Output of a DFT surrogate for possibly hypothetical materials

Crystal  Symmetry  Case  Theory  Remark  Result
rhombohedral YGaO₃  R3m, #160  -  ML-r2SCAN  -  hole mass 2.18 m_e
triclinic La₆TiGe₂Se₃O₁₂  P1, #1  300 K  ML-r2SCAN  -  isotopically pure lattice thermal conductivity 1.60 W/(m K)
(Ti,Po)Ox-inserted amorphous SiO₂/HfO₂ (inserted cations: 75% Ti, 25% Po)  -  -  ML-r2SCAN  a learned potential made the glass; this method failed a lab check; the HfO2 is largely crystalline  threshold shift -0.568 V
trigonal La₂V₆FeCo₄N₉  P3̄m1, #164  -  ML-r2SCAN  -  formation energy -0.93 eV per atom
hexagonal Sc₃Rh₂Ga₄  P6̄, #174  -  ML-r2SCAN  -  bulk modulus 116 GPa
In2SiS  I-42d  Si on S's site  ML-HSE06  further charges may be stable  transition level above valence band (0/-1) 0.44 eV
In₀.₃₇₅Ga₀.₆₂₅As₀.₂₅Sb₀.₇₅/In₀.₁₈₇₅Al₀.₈₁₂₅As₀.₁₈₇₅Sb₀.₈₁₂₅ heterojunction on GaSb(001)  -  -  ML-HSE06 + SOC  this method failed a lab check  hole barrier from the first layer into the second 0.36 eV
orthorhombic ZnFe₁₅Pt₉WC₃  F222, #22  -  ML-r2SCAN  -  plasma frequency 2.61 eV
I-42d SiO2(101) on F-43m AlSb(110)  -  -  ML-r2SCAN+rVV10 with HSE06 band edges  -  valence offset (film less substrate) -4.32 eV
melt-quenched amorphous As₁₁Mo₈₉  -  -  ML-r2SCAN  a learned potential made the glass  density 9.62 g/cm³
trigonal Ac₂GeBr₂  P3̄m1, #164  -  ML-r2SCAN+rVV10  -  mean electron effective mass 0.38 electron masses
monoclinic LaBi₄Sb₃F₄  C2/m, #12  -  ML-r2SCAN  -  plasma frequency 2.04 eV
N-terminated Ta₂N(0001) (ε-Fe2N structure)–Hf(0001) interface  -  -  ML-r2SCAN+rVV10  this method failed a lab check  work of separation 5.26 J/m²
PdGeSeS2  C2/m  Ge on Se's site, in the growth that favours it most  ML-r2SCAN+rVV10 with HSE06 band edges  further charges may be stable  formation energy with Fermi level in mid gap 1.84 eV
In₀.₈₇₅Al₀.₁₂₅As₀.₁₂₅P₀.₈₇₅/InAlAs (25% In) heterojunction on InP(110)  -  -  ML-HSE06 + SOC  this method failed a lab check  hole barrier from the first layer into the second -0.13 eV
rhombohedral LiBaYS₃  R3, #146  -  ML-r2SCAN+rVV10  -  formation energy -2.24 eV per atom
P21 HfZrO4(001) [ferroelectric hafnia (100)] on R-3 MgTiO3(01-12)  -  -  ML-r2SCAN+rVV10 with HSE06 band edges  -  valence offset (film less substrate) 0.09 eV
glassy Sr₀.₆₃Ge₀.₃₇O₁.₃₇  -  -  ML-r2SCAN with HSE06's shift  a learned potential made the glass; this method failed a lab check  predicted Tauc gap 4.48 eV
amorphous Ti83Hf17 oxynitride with 50% N  -  -  ML-r2SCAN  a learned potential made the glass  static dielectric constant 34.7
triclinic Ra₂Ti₃MoF₂₀  P1, #1  -  ML-HSE06  -  predicted band gap 2.61 eV
orthorhombic C₂H₆GaF₃Te  Pbcm, #57  -  ML-r2SCAN+rVV10  -  hole mass 1.98 m_e
rhombohedral Ca₄Al₂As₂Se₃  R3̄m, #166  -  ML-r2SCAN and r2SCAN+rVV10  -  static dielectric constant 12.1
glassy Hf₀.₃₉Ti₀.₃₇Al₀.₂₄O₁.₈₈  -  -  ML-r2SCAN+rVV10  a learned potential made the glass  Young's modulus 141 GPa
Pt₃Rh on a-Al₂O₃  -  -  ML-r2SCAN  a learned potential made the glass; this method failed a lab check  effective work function 5.27 eV
orthorhombic calcium zirconium sulfide  Pnma, #62  substitutional P on the S site, in the growth limit that most favours this defect  ML-r2SCAN with HSE06 band edges  further charges may be stable  formation energy with Fermi level in mid gap 1.59 eV
tetragonal Ca₃TiO₅  I4/mcm, #140  (1 1 2) facet, from the bulk band edges  ML-HSE06  -  ionization potential 3.77 eV
trigonal Sc₄Ag₇Al  P3̄m1, #164  (101̄2) facet  ML-r2SCAN  -  work function 3.73 eV
C6H8AgClLi2  P21/c  -  ML-r2SCAN+rVV10  -  mean electron effective mass 1.60 electron masses
monoclinic XeF₃(111̄)/rock-salt MgO(100) junction  -  -  ML-r2SCAN+rVV10  this method failed a lab check  work of separation 0.51 J/m²
monoclinic CdBe₄Se₅  P2₁, #4  (0 0 1) facet  ML-r2SCAN+rVV10  -  ionization potential 6.18 eV
YbAl2Ge2  P-3m1  -  ML-r2SCAN  -  formation energy -0.49 eV per atom
monoclinic Na₃SrMgPN₄  P2₁, #4  -  ML-HSE06  -  predicted band gap 2.81 eV